Machine-learning estimates, not calculations

ML-DFT-HSE06 predicts that a complex of an interstitial F atom and W on the Y site (F<sub>i</sub>–W<sub>Y</sub>) in C-type Y<sub>2</sub>O<sub>3</sub> has a binding energy (positive if they attract) (between neutral defects) of 3.76 eV.

ML-DFT-HSE06 predicts that interstitial Cl next to interstitial F in zinc-blende GaAs (space group F-43m) has a binding energy (positive if they attract) (between neutral defects) of 1.49 eV.

ML-estimated DFT-HSE06 gives a complex of an interstitial Na atom and an interstitial Co atom (Na<sub>i</sub>–Co<sub>i</sub>) in periclase (MgO) a binding energy (positive if they attract) (Co_i(+3) + Na_i(+1) → Co_i–Na_i(+4)) of -1.04 eV.

ML-estimated DFT-HSE06 gives a complex of Na on the Zn site and Mo on the Zn site (Na<sub>Zn</sub>–Mo<sub>Zn</sub>) in zincblende ZnS (space group F-43m) a binding energy (positive if they attract) (Mo_Zn(0) + Na_Zn(-1) → Mo_Zn–Na_Zn(-1)) of 0.12 eV.

surrogate DFT-HSE06 gives a complex of an interstitial H atom and a Si vacancy (H<sub>i</sub>–V<sub>Si</sub>) in sinoite (Si<sub>2</sub>N<sub>2</sub>O) a binding energy (positive if they attract) (Fermi level at the conduction band's bottom) of -0.36 eV.

estimated DFT-HSE06 predicts that a complex of Lu on the Hf site and Ca on the Hf site (Lu<sub>Hf</sub>–Ca<sub>Hf</sub>) in polar orthorhombic HfO<sub>2</sub> (space group Pca2<sub>1</sub>) has a binding energy (positive if they attract) (Fermi level at mid-gap) of -0.3 eV.

ML-DFT-HSE06 gives a complex of a La vacancy and W on the La site (V<sub>La</sub>–W<sub>La</sub>) in hexagonal La<sub>2</sub>O<sub>3</sub> (space group P-3m1) a binding energy (positive if they attract) (between neutral defects) of 7.4 eV.

estimated DFT-HSE06 gives a complex of a Si vacancy and As on the C site (V<sub>Si</sub>–As<sub>C</sub>) in 4H-SiC (space group P6<sub>3</sub>mc) a binding energy (positive if they attract) (Fermi level at the conduction band's bottom) of 4.03 eV.

surrogate DFT-HSE06 predicts that a complex of a Ga interstitial and Ge on the Ga site (Ga<sub>i</sub>–Ge<sub>Ga</sub>) in hexagonal GaN has a binding energy (positive if they attract) (Ge_Ga(+1) + Ga_i(+1) + 2 e⁻ → Ge_Ga–Ga_i(0)) of 0.37 eV.

ML-predicted DFT-HSE06 gives a complex of Fe on the Si site and C on the N site (Fe<sub>Si</sub>–C<sub>N</sub>) in β-Si<sub>3</sub>N<sub>4</sub> a binding energy (positive if they attract) (between neutral defects) of 1.22 eV.

ML-predicted DFT-HSE06 predicts that a complex of an interstitial Be atom and W on the Zr site (Be<sub>i</sub>–W<sub>Zr</sub>) in monoclinic ZrO<sub>2</sub> (space group P2<sub>1</sub>/c) has a binding energy (positive if they attract) (W_Zr(-1) + Be_i(-1) → W_Zr–Be_i(-2)) of 0.82 eV.

surrogate DFT-HSE06 predicts that Sb on Ga's site next to interstitial Fe in beta-Ga2O3 (space group C2/m) has a binding energy (positive if they attract) (between neutral defects) of 0.25 eV.

ML-estimated DFT-HSE06 predicts that Ta on Mo's site next to interstitial Cl in 2H-MoS2 (space group P63/mmc) has a binding energy (positive if they attract) (Ta_Mo(-1) + Cl_i(+1) → Ta_Mo–Cl_i(0)) of 0.8 eV.

ML-estimated DFT-HSE06 gives a complex of La on the Zn site and C on the O site (La<sub>Zn</sub>–C<sub>O</sub>) in wurtzite ZnO (space group P6<sub>3</sub>mc) a binding energy (positive if they attract) (C_O(+2) + La_Zn(+1) → C_O–La_Zn(+3)) of -0.44 eV.

ML-predicted DFT-HSE06 gives Be on Si's site next to La on Zr's site in ZrSiO4 (space group I41/amd) a binding energy (positive if they attract) (Be_Si(-1) + La_Zr(-1) → Be_Si–La_Zr(-2)) of 0.06 eV.

surrogate DFT-HSE06 gives a complex of Ta on the Cu site and Ag on the Cu site (Ta<sub>Cu</sub>–Ag<sub>Cu</sub>) in Cu<sub>2</sub>O (space group Pn-3m) a binding energy (positive if they attract) (between neutral defects) of 0.18 eV.

surrogate DFT-HSE06 predicts that Ag on Si's site next to interstitial Si in diamond cubic Si (space group Fd-3m) has a binding energy (positive if they attract) (Fermi level at mid-gap) of 3.01 eV.

ML-DFT-HSE06 predicts that an oxygen divacancy (V<sub>O</sub>–V<sub>O</sub>) in hafnon (HfSiO<sub>4</sub>) has a binding energy (positive if they attract) (between neutral defects) of 0.29 eV.

ML-estimated DFT-HSE06 gives As on N's site next to Li on Al's site in wurtzite AlN (space group P63mc) a binding energy (positive if they attract) (As_N(+1) + Li_Al(0) → As_N–Li_Al(+1)) of 3.62 eV.

ML-estimated DFT-HSE06 gives a complex of Mg on the B site and K on the B site (Mg<sub>B</sub>–K<sub>B</sub>) in BN (space group F-43m) a binding energy (positive if they attract) (between neutral defects) of 1.96 eV.

ML-predicted DFT-HSE06 predicts that a complex of an interstitial Na atom and an interstitial Cl atom (Na<sub>i</sub>–Cl<sub>i</sub>) in θ-Al<sub>2</sub>O<sub>3</sub> (space group C2/m) has a binding energy (positive if they attract) (Fermi level at mid-gap) of 0.32 eV.

ML-estimated DFT-HSE06 predicts that a complex of Fe on the Zn site and Al on the Zn site (Fe<sub>Zn</sub>–Al<sub>Zn</sub>) in zincblende ZnSe has a binding energy (positive if they attract) (Al_Zn(+1) + Fe_Zn(0) → Al_Zn–Fe_Zn(+1)) of 0.12 eV.

estimated DFT-HSE06 predicts that a complex of an interstitial Na atom and an interstitial N atom (Na<sub>i</sub>–N<sub>i</sub>) in cubic GaP has a binding energy (positive if they attract) (Fermi level at the valence band's top) of 0.01 eV.

surrogate DFT-HSE06 predicts that a complex of Sb on the W site and Ag on the W site (Sb<sub>W</sub>–Ag<sub>W</sub>) in 2H-WS<sub>2</sub> (space group P6<sub>3</sub>/mmc) has a binding energy (positive if they attract) (between neutral defects) of 0.28 eV.